Estimated by a model fitted to DFT

| formula | case | theory | remark | -3/-4 level relative to the VBM [eV] |
|---|---|---|---|---|
| polar orthorhombic HfO2 | first-neighbour pair formed by W substituting for Hf and the S-on-O substitution | estimated HSE06 | shallow levels aren't counted | 5.44 |